Estimated by a model fitted to DFT

1. YB₄(001)/TbZn(100) stack: ML-r2SCAN+rVV10 interface separation energy 4 J m⁻²
2. Ir₂P(110)/ScAuSn(110) stack: ML-r2SCAN+rVV10 (remark: this method failed a lab check: work of separation) interface separation energy 3.2 J m⁻²
3. P63/mmc CuS(0001) on P63mc AlN(10-10): ML-r2SCAN+rVV10 (remark: this method failed a lab check: work of separation) interface separation energy 1.6 J m⁻²
4. Y(0001)/K-ended cubic perovskite-structured KMgF₃(001) interface: ML-r2SCAN+rVV10 (remark: this method failed a lab check: a work of adhesion's change between two substrates) work of interfacial separation per unit area 0.5 J m⁻²